ML estimates (not calculations).

## CuRa₂As (Fm3̄m), temperature: 300
ML-r2SCAN+rVV10 results
κL (avg., isotopically pure, 300 K, r2SCAN-BTE): 1.3 W m⁻¹ K⁻¹

## amorphous Mo68La32 oxide
ML-r2SCAN+rVV10 results
remark: a learned potential made the glass
E: 49 GPa

## CdCo2O4 (P4122)
ML-r2SCAN, quasi-harmonic to first order results
r2SCAN-calculated average linear thermal expansivity at T = 300 K: 7 10⁻⁶/K

## V₃ScInSe₈ (R3m)
ML-r2SCAN results
formation enthalpy: -1.1 eV per atom

## amorphous Si62Ti19Zr19 oxide
ML-r2SCAN results
remark: a learned potential made the glass
total dielectric constant (electronic + ionic): 8

## Al₂K(0001) surface (P6/mmm)
ML-r2SCAN+rVV10 results
vacuum work function: 1.7 eV

## ordered Rb₄Cu₃Au₃Se₃.₅S₁.₅ (C2)
ML-r2SCAN+rVV10 results
effective mass of a hole (m*h): 2.9 mₑ

## ZnTl₂O₂(1 1 0) surface (C2/c)
ML-r2SCAN+rVV10 results
ionization potential (IP): 4.7 eV

## CdKSb (Pnma)
ML-HSE06 results
predicted band-gap energy: 0.5 eV

## non-crystalline (SiO₂)₀.₇₆(MgO)₀.₂₄
an ML model of a learned potential results
mass per unit volume: 2.3 g/cc

## K in the Ru matrix (T = 400 K)
ML-r2SCAN results
free energy of grain boundary segregation: -1.8 eV

## Ga₁₆CON₁₄ (P4̄m2), absolute temperature 300 K
ML-r2SCAN results
lattice thermal conductivity κl in the absence of isotopic disorder: 107 W m⁻¹ K⁻¹